Estimates, from a fitted model

# ML-estimated highest phonon frequency ω_max [wavenumbers]; ML-estimated formation enthalpy [eV/atom]; ML-estimated compression modulus [GPa]; ML-estimated elastic modulus [GPa]; ML-estimated volume per atom [Å^3]
BrSe2 [No. 205] 277 -0.12 13.3 19.4 29.9
AlICl5.52Zr0.48 518 -1.54 10.2 14.3 30.5
Rb2Te2Au 174 -0.80 18.3 23.3 38.3
YCo3B4O12 [No. 155] 1330 -2.34 187 196 9.30
LiCuC2 1973 0.21 39.7 59 14.85
H4IBrO4 2906 -0.50 15.8 21.3 13.33
Ti7.92Zr0.08Se3 336 -0.77 125 154 16.64
NaAlS2 479 -1.47 34.1 39.6 22.0
Cs1.1Rb0.9WCl6 359 -1.66 13.5 17.3 29.4
CaMg(GeS3)2 455 -1.10 42.0 57 22.2
Tl4PdPt3F18 596 -1.71 30.9 30.3 16.03
PrTl2Au2 144 -0.49 75 59 23.6
Rb3BiS3 289 -1.08 16.1 21.5 33.6
BaWSe4 313 -0.99 25.8 25.5 30.5
DyMg2Ag 235 -0.22 55 67 22.6
K3MoO8 898 -1.38 32.2 38.0 14.98
Mn2P2Te5S 498 -0.31 28.6 36.8 27.1
Rh3Sb 231 -0.33 204 199 15.05
Yb0.5Ho0.5Ni2Si2 439 -0.78 139 168 14.81
V3WO7 789 -2.43 192 212 10.49
ErV2SiO8 1032 -2.98 148 153 12.07
Sr(SbO2)2 710 -2.05 30.8 45.7 18.28
YCu3.96Rh0.04 244 -0.20 107 114 15.16
Ca2TaClO4 823 -3.21 73 92 15.84